These calculated values have been blurred a little, so none is exact

Formula & Space group & System & Method & Remark & Result \\
\hline
zinc-blende GaAs & F-43m & B_Ga-O_As complex & approximate HSE06 & - & binding energy of the complex formed via B_Ga(0) + O_As(+1) → B_Ga–O_As(+1) 0.53 eV \\
MgO & Fm-3m & Sc-on-Mg substitution in the first coordination shell of the N-on-O substitution & approximate HSE06 & - & ε(+2/+1) referenced to the valence band edge 0.79 eV \\
HfO2 & Pca21 & Si_Hf-Ta_Hf complex & approximate HSE06 & some electrons of Si_Hf–Ta_Hf(-6) may be the host's own; Si_Hf–Ta_Hf(-6) may not be converged; the host may rearrange around Si_Hf–Ta_Hf(-6); some electrons of Ta_Hf(-4) may be the host's own & binding energy (positive if they attract) (Si_Hf(-2) + Ta_Hf(-4) → Si_Hf–Ta_Hf(-6)) -0.48 eV \\
monoclinic ZrO2 & P21/c & nearest-neighbor pair of an O_i interstitial and an O interstitial & approximate HSE06 & - & ε(+2/+1) referenced to the valence band edge 1.25 eV \\